PtTe/monolayer BiOCl junction; ML-r2SCAN+rVV10 with HSE06 band edges (remark: this method failed a lab check); n-type barrier height 0.15 eV
monolayer TiS3 on Pt(100); ML-r2SCAN+rVV10 with HSE06 band edges (remark: this method failed a lab check); n-type barrier height 0.18 eV
graphite/monolayer PdS₂ junction; ML-r2SCAN+rVV10 with HSE06 band edges (remark: this method failed a lab check); n-type barrier height 0.65 eV
monolayer ZrSe2 on Nb(110); ML-r2SCAN+rVV10 with HSE06 band edges (remark: this method failed a lab check); n-type barrier height 0.35 eV
Nb(100)/monolayer GeS junction; ML-r2SCAN+rVV10 with HSE06 band edges (remark: this method failed a lab check); n-type barrier height 1.15 eV
Td-MoTe₂/monolayer ZrS₂ junction; ML-r2SCAN+rVV10 with HSE06 band edges (remark: this method failed a lab check); n-type barrier height 0.27 eV
Pt(111)/monolayer WSi₂N₄ junction; ML-r2SCAN+rVV10 with HSE06 band edges (remark: this method failed a lab check); n-type barrier height 1.98 eV
Td-WTe₂/monolayer WSi₂N₄ junction; ML-r2SCAN+rVV10 with HSE06 band edges (remark: this method failed a lab check); n-type barrier height 1.58 eV
VN(100)/monolayer BiOI junction; ML-r2SCAN+rVV10 with HSE06 band edges (remark: this method failed a lab check); n-type barrier height -0.51 eV
CoSi₂(110)/monolayer WSe₂ junction; ML-r2SCAN+rVV10 with HSE06 band edges (remark: this method failed a lab check); n-type barrier height 0.86 eV
Sn(101)/monolayer MoSSe (S side down) junction; ML-r2SCAN+rVV10 with HSE06 band edges (remark: this method failed a lab check); n-type barrier height 0.38 eV
In(001)/monolayer phosphorene junction; ML-r2SCAN+rVV10 with HSE06 band edges (remark: this method failed a lab check); n-type barrier height 0.35 eV
ZrSiSe/monolayer SnS₂ junction; ML-r2SCAN+rVV10 with HSE06 band edges (remark: this method failed a lab check); n-type barrier height 0.28 eV
CoSi₂(111)/monolayer GaSe junction; ML-r2SCAN+rVV10 with HSE06 band edges (remark: this method failed a lab check); n-type barrier height 1.76 eV
Sn(101)/monolayer SnSe junction; ML-r2SCAN+rVV10 with HSE06 band edges (remark: this method failed a lab check); n-type barrier height 0.74 eV
ZrTe₂/monolayer MoSe₂ junction; ML-r2SCAN+rVV10 with HSE06 band edges (remark: this method failed a lab check); n-type barrier height 1.16 eV
monolayer antimonene on TiC(100); ML-r2SCAN+rVV10 with HSE06 band edges (remark: this method failed a lab check); n-type barrier height 0.86 eV
IrO₂(110)/monolayer MoTe₂ junction; ML-r2SCAN+rVV10 with HSE06 band edges (remark: this method failed a lab check); n-type barrier height 1.27 eV
Rh(111)/monolayer MoTe₂ junction; ML-r2SCAN+rVV10 with HSE06 band edges (remark: this method failed a lab check); n-type barrier height 0.81 eV
Cu₃Au(111)/monolayer WSSe (Se side down) junction; ML-r2SCAN+rVV10 with HSE06 band edges (remark: this method failed a lab check); n-type barrier height 0.91 eV
monolayer SnSe2 on Ta(110); ML-r2SCAN+rVV10 with HSE06 band edges (remark: this method failed a lab check); n-type barrier height 0.61 eV
W(110)/monolayer GaTe junction; ML-r2SCAN+rVV10 with HSE06 band edges (remark: this method failed a lab check); n-type barrier height 0.71 eV
Ta(110)/monolayer WSi₂N₄ junction; ML-r2SCAN+rVV10 with HSE06 band edges (remark: this method failed a lab check); n-type barrier height 1.29 eV
VN(100)/monolayer antimonene junction; ML-r2SCAN+rVV10 with HSE06 band edges (remark: this method failed a lab check); n-type barrier height 0.44 eV
monolayer GaSe on RhTe2; ML-r2SCAN+rVV10 with HSE06 band edges (remark: this method failed a lab check); n-type barrier height 1.46 eV
Pd(100)/monolayer phosphorene junction; ML-r2SCAN+rVV10 with HSE06 band edges (remark: this method failed a lab check); n-type barrier height 0.48 eV
NbN(100)/monolayer MoTe₂ junction; ML-r2SCAN+rVV10 with HSE06 band edges (remark: this method failed a lab check); n-type barrier height 0.32 eV
RhTe₂/monolayer BiOI junction; ML-r2SCAN+rVV10 with HSE06 band edges (remark: this method failed a lab check); n-type barrier height 0.19 eV
PdTe₂/monolayer SnS₂ junction; ML-r2SCAN+rVV10 with HSE06 band edges (remark: this method failed a lab check); n-type barrier height 0.26 eV
CuZn(110)/monolayer GeSe junction; ML-r2SCAN+rVV10 with HSE06 band edges (remark: this method failed a lab check); n-type barrier height 0.97 eV
Ti₂CCl₂/monolayer BiOI junction; ML-r2SCAN+rVV10 with HSE06 band edges (remark: this method failed a lab check); n-type barrier height -0.04 eV
TiSe₂/monolayer MoS₂ junction; ML-r2SCAN+rVV10 with HSE06 band edges (remark: this method failed a lab check); n-type barrier height 1.24 eV